A fitted model's guesses for materials that may not exist (not calculations).

We ran ML-HSE06 on TiCrFeZn (F-43m, No. 216) and found that its predicted band gap Eg is 0.0 eV.
We ran ML-r2SCAN+rVV10 on a film of Cu2ZnGeTe4(001) on titanium trialuminide (001) (remark: this method failed a lab check) and found that its work of separation W_sep is 2.3 J m-2.
We ran ML-r2SCAN+rVV10 with HSE06 band edges on indium arsenide (110) on top of barium oxide (100) and found that its barrier height for holes going from InAs to BaO is 1.3 eV.
We ran ML-r2SCAN+rVV10 with HSE06 band edges on germanium selenide (100) on top of copper niobium selenide (110) and found that its barrier height for holes going from GeSe to Cu3NbSe4 is 0.1 eV.
We ran ML-r2SCAN+U on Mn2CoPdO5 (P42/n, No. 86) and found that its average electron effective mass is 1.6 m0.
When PrGeBO5 (P31, No. 144) is calculated with ML-r2SCAN, the high-frequency dielectric constant ε∞ is 3.5.
When B14H14N4O2 (P-1, No. 2) is calculated with ML-HSE06, the predicted band gap Eg is 4.9 eV.
When the a-Pr0.6Sr0.4O0.79N0.34/gallium nitride interface is calculated with ML-r2SCAN with hybrid band edges (remark: a learned potential made the glass; this method failed a lab check; 4f levels left out), the electron injection barrier is 0.3 eV.
When the (110) facet of NaCaMn2(CsPO4)2(PO4) (C2/c, No. 15) (from the bulk band edges) is calculated with ML-r2SCAN+U, the ionization energy is 4.4 eV.
We ran an ML model of a dielectric-dependent hybrid + spin-orbit coupling on the lanthanum aluminate–PbTixGe1−xO3 (x = 0.75) heterointerface grown on Na0.5Ag0.5TaO3(001) (remark: this method failed a lab check) and found that its barrier height for electrons going from LaAlO3 to PbTi0.75Ge0.25O3 is -1.8 eV.
We ran ML-HSE06 on KYHf3CN4 (R3m, No. 160) and found that its predicted band gap Eg is 1.1 eV.
When amorphous La49Mo40Zr6Sc5 oxide is calculated with ML-r2SCAN with HSE06's shift (remark: a learned potential made the glass; this method failed a lab check), the predicted Tauc band gap is 4.3 eV.